Machine-learning estimates, not calculations

At the surrogate r²SCAN+rVV10 level, MoN-terminated δ-MoN-structured MoN(11−20) with a RuAl(110) overlayer (remark: this method has passed no lab check, and failed one on pairs that react) shows a work of separation of 3.85 J/m².